| compound | space group | case | method | remark | ionization potential [eV] |
|---|---|---|---|---|---|
| (1 1 0)-oriented Al2Au3Si3P6 surface | No. 217 | - | ML-r²SCAN | - | 5.2 |
| (10-10)-oriented Ba3Na3SbAs2 surface | No. 189 | - | ML-r²SCAN | - | 2.5 |
| LiHg2Ni4GaO8 | P2/m | (001) surface | ML-r²SCAN+U | - | 4.9 |
| (1 0 0)-oriented Pb4AgCs3 surface | No. 1 | - | ML-r²SCAN | - | 2.4 |
| (0001)-oriented Sc3RbO5 surface | No. 155 | - | ML-r²SCAN | - | 2.2 |
| (1 1 0)-oriented SnAsS surface | No. 62 | - | ML-r²SCAN | - | 5.4 |
| PbO | Pbcm | (100) surface | ML-r²SCAN | - | 5.0 |
| (1 0 0)-oriented HgAl4Ba6Te10Se2 surface | No. 5 | - | ML-r²SCAN+rVV10 | - | 4.8 |
| (1 3 0)-oriented K2GeTeSe2 surface | No. 44 | - | ML-r²SCAN+rVV10 | - | 4.7 |
| (1 0 0)-oriented NaF surface | No. 225 | - | ML-r²SCAN | - | 7.2 |
| (1 0 -3)-oriented Mn3Mg2O8 surface | No. 10 | - | ML-r²SCAN+U | - | 6.7 |
| (1 0 1)-oriented NaI surface | No. 139 | - | ML-r²SCAN+rVV10 | - | 6.1 |
| (01-14)-oriented Bi2Cs3Cl9 surface | No. 164 | - | ML-r²SCAN+rVV10 | - | 6.6 |
| (0 0 1)-oriented Ca2ThGeW2O12 surface | No. 88 | - | ML-r²SCAN | - | 7.5 |
| SmSbS3 | P21/c | (013) surface | ML-r²SCAN | 4f levels left out | 5.5 |
| (2 0 1)-oriented ScSi4B18C surface | No. 12 | - | ML-r²SCAN | - | 4.8 |
| (10-10)-oriented Cu3TmI6 surface | No. 162 | - | ML-r²SCAN | 4f levels left out | 5.5 |
| (0 0 1)-oriented SrSi2O2 surface | No. 83 | - | ML-r²SCAN | - | 3.4 |
| (0 1 0)-oriented Cr2LuLaO6 surface | No. 73 | - | ML-r²SCAN | - | 4.5 |
| (1 1 0)-oriented VNa3O4 surface | No. 31 | - | ML-r²SCAN+rVV10 | - | 5.2 |
| Mg3V2O8 | P4332 | (211) surface | ML-r²SCAN | - | 7.2 |
| (1 0 2)-oriented Ca2TeS surface | No. 122 | - | ML-r²SCAN+rVV10 | - | 5.1 |
| (0 1 0)-oriented Fr3SbSe4 surface | No. 62 | - | ML-r²SCAN+rVV10 | - | 4.2 |
| (0001)-oriented Pt2MgBaO6 surface | No. 162 | - | ML-r²SCAN | - | 2.2 |
| (10-14)-oriented AlMgLiH6 surface | No. 146 | - | ML-r²SCAN | - | 5.9 |
| (2 1 0)-oriented Ag2PdN4O8 surface | No. 14 | - | ML-r²SCAN | - | 6.1 |
| (0 1 1)-oriented TaI2Cl2 surface | No. 71 | - | ML-r²SCAN+rVV10 | - | 6.2 |
| (0001)-oriented Al7Ga5O16 surface | No. 194 | - | ML-r²SCAN | - | 5.4 |
| (1 1 2)-oriented Ca3Sr7GeAs8 surface | No. 4 | - | ML-r²SCAN+rVV10 | - | 3.1 |
| (1 1 2)-oriented Cu2Ga2As2O9 surface | No. 63 | - | ML-r²SCAN | - | 5.6 |
| (1 0 -1)-oriented VBa2N3 surface | No. 12 | - | ML-r²SCAN | - | 2.1 |
| KSi3As3 | Pnma | (001) surface | ML-r²SCAN+rVV10 | - | 3.2 |